Calculated results with some random noise added

We ran approximate DFT-HSE06 on a Mg-on-Si substitution paired with a Ga-on-Si substitution in 4H-SiC and found that its charge-state transition level (0/−1) referenced to the VBM is 1.14 eV.
We ran approximate DFT-HSE06 on Cu at an interstitial site paired with a Sr-on-Hf substitution in monoclinic HfO2 and found that its charge-state transition level (+1/0) referenced to the VBM is 1.08 eV.
We ran approximate DFT-HSE06 on a Mg-on-Al substitution paired with a C-on-Al substitution in α-Al2O3 (remark: C_Al–Mg_Al(-5) has rearranged away from the named sites; the host may rearrange around C_Al–Mg_Al(-5); some electrons of C_Al–Mg_Al(-5) may be the host's own; C_Al–Mg_Al(-5) may not be converged; C_Al–Mg_Al(-6) can rearrange into a lower defect; C_Al–Mg_Al(-6) has rearranged away from the named sites; the host may rearrange around C_Al–Mg_Al(-6); some electrons of C_Al–Mg_Al(-6) may be the host's own; C_Al–Mg_Al(-6) may not be converged) and found that its charge-state transition level (−5/−6) referenced to the VBM is 8.43 eV.